Note: every value here is a machine-learned estimate of the named method's result; none was calculated or measured. Some random noise has been added.

Using ML-estimated r2SCAN, we find that the relaxed film-substrate work of separation for a film of Al(111) on B-ended aluminium diboride-type AlB2(0001) with Cr at a coverage of 0.85 ML at the interface (remark: not checked against measurements) is about 3.93 J/m2.
System: a layer of W(110) on a substrate of rock salt-type ZrC(001) with F at a dose of 1.4e15 cm^-2 sandwiched between them (remark: this method has passed no lab check, and failed one on pairs that react); functional: ML-estimated r2SCAN+rVV10; relaxed interfacial work of separation: 1.16 J/m2.
For the interfacial work of separation for the Pb(001)/TiO2-ended SrTiO3(001) (cubic perovskite structure) interface with 5.8e14 N atoms per square centimetre (remark: not checked against measurements), the ML-estimated r2SCAN value is 0.24 J/m2.
With the ML-estimated r2SCAN functional, the work of separation (relaxed separated slabs minus the joined interface, per unit area, with the impurity on its preferred side) for V-ended aluminium diboride-type VB2(0001) covered first with Ti at a coverage of 0.67 ML and then with Al(111) (remark: not checked against measurements) works out to 4.3 J/m2.
As for the NiAl(110)/V2C(111) (ζ-Fe2N structure) interface after the addition of Cl at 13.5 atoms per nm² (remark: this method has passed no lab check, and failed one on pairs that react), the relaxed interfacial work of separation with ML-estimated r2SCAN+rVV10 comes out at 2.0 J/m².
Result for Ru(0001) bonded to LiF(001) (rock salt structure) with 4.6 atoms/nm² of Zr in between (remark: this method failed a lab check: a work of adhesion's change between two substrates), ML-estimated r2SCAN+rVV10 level, film-substrate work of separation (including relaxation, with the impurity remaining on the surface where it is more stable): 0.9 J/m2.
The ML-estimated r2SCAN+rVV10 number for the film-substrate work of separation (including relaxation, with the impurity remaining on the surface where it is more stable) of TaB(111) (CrB structure) coated with RuAl(110), with a sheet density of 1.3e15 H atoms per cm² at the boundary (remark: this method has passed no lab check, and failed one on pairs that react) is 2.6 J/m2.
